At the ML-r²SCAN with HSE06's shift level, non-crystalline La$_{0.95}$Ba$_{0.05}$O$_{1.475}$ (remark: a learned potential made the glass; this method failed a lab check) shows a predicted Tauc gap of 4.79 eV.
According to ML-r²SCAN with HSE06's shift, non-crystalline In$_{0.06}$Se$_{0.65}$S$_{0.29}$ (remark: a learned potential made the glass; this method failed a lab check) has a predicted Tauc gap of 1.52 eV.
According to ML-r²SCAN with HSE06's shift, non-crystalline Na$_{0.12}$As$_{0.15}$Te$_{0.73}$ (remark: a learned potential made the glass; this method failed a lab check) has a predicted Tauc gap of 0.65 eV.
According to ML-r²SCAN with HSE06's shift, amorphous Ge14Sb4S63Te19 (remark: a learned potential made the glass; this method failed a lab check) has a predicted Tauc gap of 1.40 eV.
At the ML-r²SCAN with HSE06's shift level, amorphous Si73Na20Al7 oxide (remark: a learned potential made the glass; this method failed a lab check) shows a predicted Tauc gap of 6.60 eV.
According to ML-r²SCAN with HSE06's shift, non-crystalline Si$_{0.3}$As$_{0.17}$Te$_{0.53}$ (remark: a learned potential made the glass; this method failed a lab check) has a predicted Tauc gap of 1.04 eV.
According to ML-r²SCAN with HSE06's shift, non-crystalline Ti$_{0.46}$W$_{0.37}$Hf$_{0.17}$O$_{2.37}$ (remark: a learned potential made the glass; this method failed a lab check) has a predicted Tauc gap of 4.05 eV.
At the ML-r²SCAN with HSE06's shift level, non-crystalline Ge$_{0.17}$Te$_{0.34}$S$_{0.49}$ (remark: a learned potential made the glass; this method failed a lab check) shows a predicted Tauc gap of 1.06 eV.
According to ML-r²SCAN with HSE06's shift, non-crystalline Ge$_{0.56}$Pb$_{0.29}$Si$_{0.15}$O$_{1.71}$ (remark: a learned potential made the glass; this method failed a lab check) has a predicted Tauc gap of 4.27 eV.
At the ML-r²SCAN with HSE06's shift level, amorphous Hf56Al29Ti15 oxide (remark: a learned potential made the glass; this method failed a lab check) shows a predicted Tauc gap of 4.31 eV.
According to ML-r²SCAN with HSE06's shift, non-crystalline Ge$_{0.66}$W$_{0.2}$Al$_{0.14}$O$_{2.13}$ (remark: a learned potential made the glass; this method failed a lab check) has a predicted Tauc gap of 4.56 eV.
According to ML-r²SCAN with HSE06's shift, amorphous Sb43S57 (remark: a learned potential made the glass; this method failed a lab check) has a predicted Tauc gap of 1.61 eV.